Machine-learning estimates, not calculations

* zircon-type ZrSiO4 (I4_1/amd), interstitial As diffusion, charge state -1: ML-predicted r2SCAN migration barrier 0.62 eV
* AlN (P63mc), Mn migration by the vacancy mechanism, wurtzite, on Al's site, paired with a vacancy of Al, charge +1: ML-predicted r2SCAN migration barrier 2.96 eV
* ZnTe (F-43m), Fe migration by the interstitial mechanism, zinc-blende, charge +2: ML-r2SCAN migration barrier 0.64 eV
* θ-Al2O3 (C2/m), interstitial Ta diffusion, charge state +3: estimated r2SCAN migration barrier 2 eV
* MgO (magnesium oxide), interstitial Mn diffusion, charge state 0: estimated r2SCAN migration barrier 0.25 eV
* hexagonal La2O3 (P-3m1), interstitial Br diffusion, charge state +1: ML-predicted r2SCAN migration barrier 1 eV
* garnet Y3Al5O12 (Ia-3d), interstitial Cr diffusion, charge state +3: ML-estimated HSE06 migration barrier 1.24 eV
* rhombohedral LiTaO3 (R3c), interstitial Ge diffusion, charge state +2: ML-predicted r2SCAN migration barrier 1.53 eV
* orthorhombic Si2N2O (Cmc2_1), migration of the S_N–Vac_N pair, charge state 0: surrogate HSE06 migration barrier 5.01 eV
* bixbyite Sc2O3 (Ia-3), interstitial S diffusion, charge state -2: estimated r2SCAN migration barrier 1.85 eV
* wurtzite BeO (P6_3mc), interstitial Ru diffusion, charge state +1: surrogate r2SCAN migration barrier 1.21 eV
* 4H-SiC (P6_3mc), migration of the K_C–Vac_C pair, charge state -1: ML-r2SCAN migration barrier 4.92 eV